Predictions of a model fitted to DFT (not simulated directly)

crystal & symmetry & system & functional & remark & result \\
\hline
amorphous Nb36Ba35Ti29 oxide & - & - & ML-r2SCAN+rVV10 & a learned potential made the glass & formation energy per atom -3.21 eV/atom \\
amorphous tin-tellurium-selenium (22 at.% Sn, 65 at.% Te and 13 at.% Se) & - & - & ML-r²SCAN & a learned potential made the glass & ε(0) 37.2 \\
monoclinic UPbTl$_2$Se$_4$ & P2/m & - & ML-HSE06 & - & predicted band gap 1.53 eV \\
NiAl(110) on C-ended W2C(110) (ζ-Fe2N structure) & - & - & ML-r2SCAN+rVV10 & this method failed a lab check & interfacial work of separation 2.81 J/m2 \\
cubic Nb & Im$\bar{3}$m & isolated Mn solute atom & ML-r²SCAN & - & heat of solution ΔH$_{sol}$ from the pure element 0.19 eV \\
amorphous germanium-selenium-sulfur (57 at.% Ge, 28 at.% Se and 15 at.% S) & - & - & ML-r²SCAN & a learned potential made the glass & ε(0) 20.5 \\
La in Ru at 800 K & - & - & ML-r²SCAN & - & grain boundary segregation free energy -1.59 eV \\
monoclinic PdCl$_3$ & C2/m & - & ML-r2SCAN+rVV10 & without LO-TO splitting & highest Γ-point phonon frequency 347 cm-1 \\